NaI(100)/TbN(100) junction by ML-r2SCAN+rVV10 (remark: this method failed a lab check) -> interface separation energy 0.35 J m-2
Th(100)/Sc3Te4(10-10) (P63/m) junction by ML-r2SCAN+rVV10 (remark: this method failed a lab check) -> interface separation energy 1.52 J m-2
Tm(0001)/NbAs2(001) junction by ML-r2SCAN+rVV10 (remark: this method failed a lab check) -> interface separation energy 4.13 J m-2
Mg(0001)/Pt2B(0001) junction, coincidence cell 3 by ML-r2SCAN+rVV10 (remark: this method failed a lab check) -> interface separation energy 3.32 J m-2
Nd2O2Se(01-11)/cubic CsPbBr3(100) junction by ML-r2SCAN+rVV10 (remark: this method failed a lab check) -> interface separation energy 0.54 J m-2
SrPd2(111)/LaSe(100) junction by ML-r2SCAN+rVV10 (remark: this method failed a lab check) -> interface separation energy 1.30 J m-2
BaTi2O5(10-1)/AlP(110) junction by ML-r2SCAN+rVV10 (remark: this method failed a lab check) -> interface separation energy 1.47 J m-2
SiO2(100) (P41212)/SnO(001) junction by ML-r2SCAN+rVV10 (remark: this method failed a lab check) -> interface separation energy 1.29 J m-2
HfSe3(001)/hexagonal MoTe2(0001) junction by ML-r2SCAN+rVV10 (remark: this method failed a lab check) -> interface separation energy 0.31 J m-2
Ra(110)/Ti3AlN(110) junction by ML-r2SCAN+rVV10 (remark: this method failed a lab check) -> interface separation energy 1.61 J m-2
InSe(0001) (P63/mmc)/MgGeP2(110) junction by ML-r2SCAN+rVV10 (remark: this method failed a lab check) -> interface separation energy 0.23 J m-2
Fm-3m VN(100) on P42/mnm SnO2(101), fit 2 by ML-r2SCAN+rVV10 (remark: this method failed a lab check) -> interface separation energy 2.23 J m-2
InSb(110)/SnSe(010) (Cmcm) junction, coincidence cell 2 by ML-r2SCAN+rVV10 (remark: this method failed a lab check) -> interface separation energy 0.31 J m-2
I41/amd Mg2NF(001) on P63/mmc AgAlO2(10-10) by ML-r2SCAN+rVV10 (remark: this method failed a lab check) -> interface separation energy 0.86 J m-2
cubic ZnS(110)/BaSi2O5(100) junction by ML-r2SCAN+rVV10 (remark: this method failed a lab check) -> interface separation energy 0.32 J m-2
Pt(100)/NdPt2(111) junction by ML-r2SCAN+rVV10 (remark: this method failed a lab check) -> interface separation energy 4.53 J m-2